Approximate values from a learned model for real and hypothetical materials.

Compound; Theory; Interfacial dipole [eV]
rhombohedral AlF3 (10-14) with a tetragonal ZnSnP2 (110) overlayer; ML-r²SCAN+rVV10; -1.89
trigonal BaMg2As2 (10-11) with a trigonal BaMg2As2 (0001) overlayer; ML-r²SCAN+rVV10; 0.37
β-BaCu4S3 (021) with a cubic Li2S (110) overlayer; ML-r²SCAN+rVV10; -0.71
hexagonal LaBr3 (10-10) with a cubic In2O3 (110) overlayer; ML-r²SCAN+rVV10; -0.72
cubic MgAl2O4 (110) with a W5Si3-type V5Si3 (110) overlayer; ML-r²SCAN+rVV10; 0.65
Fm-3m LaBi(100) on Fdd2 Ba3P4(100); ML-r²SCAN+rVV10; 0.21
orthorhombic SrBi2Ta2O9 (100) with a half-Heusler HoNiSb (100) overlayer; ML-r²SCAN+rVV10; -1.45
tetragonal Rb2HgO2 (001) with a tetragonal XeIF7 (112) overlayer; ML-r²SCAN+rVV10; 3.29
cubic pyrochlore Ca2Ta2O7 (110) with a tetragonal TeO2 (110) overlayer; ML-r²SCAN+rVV10; -0.24
cubic OsSi (100) with a SiC (110) (F-43m) overlayer, lattice match 2; ML-r²SCAN+rVV10; 0.21
P4/nmm LaOCl(001) on Cm AlGa3N4(010) [wurtzite (11-20)]; ML-r²SCAN+rVV10; -0.33
kesterite-type Cu2ZnSnS4 (100) with a tetragonal BaSe3 (100) overlayer; ML-r²SCAN+rVV10; -0.38
cubic BeS (100) with a tetragonal TaO2 (100) overlayer, lattice match 2; ML-r²SCAN+rVV10; -0.40
cubic GaAs (111)B with an orthorhombic Rb2PtS2 (011) overlayer; ML-r²SCAN+rVV10; -2.65
Fm-3m Al(100) on Fm-3m CsH(100); ML-r²SCAN+rVV10; 1.76
orthorhombic SrGa2Te4 (010) with an orthorhombic Ag5SbS4 (010) overlayer; ML-r²SCAN+rVV10; 1.11
orthorhombic LaYO3 (001) with a palmierite-type Sr3V2O8 (01-12) overlayer; ML-r²SCAN+rVV10; -0.20
orthorhombic FeSe2 (001) with a B2 TmTl (110) overlayer; ML-r²SCAN+rVV10; -1.00
B1 CdO (100) with a body-centered cubic Nb (110) overlayer; ML-r²SCAN+rVV10; 1.23
cubic GaSb (110) with a rhombohedral Sr2NBr (0001) overlayer; ML-r²SCAN+rVV10; -0.08
tetragonal K2HgO2 (110) with a tetragonal SrMoO4 (101) overlayer; ML-r²SCAN+rVV10; 0.19
F-43m ZnSe(110) on Pnma Cd2GeAs4(001); ML-r²SCAN+rVV10; 0.37
tetragonal InGaAs2 (100) [zincblende (110)] with a tetragonal CuAl2 (101) overlayer, lattice match 2; ML-r²SCAN+rVV10; 0.25
P63/mmc K3Sb(0001) on F-43m GaP(110); ML-r²SCAN+rVV10; -2.06
cubic ZnSe (110) with a hexagonal TaS2 (0001) overlayer; ML-r²SCAN+rVV10; 0.41
tetragonal MgAs4 (100) with a CsCl-type HoRh (110) overlayer, lattice match 2; ML-r²SCAN+rVV10; -0.39
trigonal La2O2S (0001) with a face-centered cubic Pt (111) overlayer; ML-r²SCAN+rVV10; 2.02
trigonal GeO2 (10-10) with a tetragonal TaO2 (100) overlayer; ML-r²SCAN+rVV10; -0.75
monoclinic ZnSiO3 (100) with a hexagonal MoTe2 (0001) overlayer, lattice match 3; ML-r²SCAN+rVV10; -0.87
tetragonal NaMgAs (001) with a tetragonal CuGaS2 (103) overlayer; ML-r²SCAN+rVV10; 1.92
P63/m Si3N4(10-10) on P63/mmc InSe(0001); ML-r²SCAN+rVV10; 1.03
P63/m Ca5P3O12F(11-20) on Pnma Mg2SiO4(100); ML-r²SCAN+rVV10; 0.26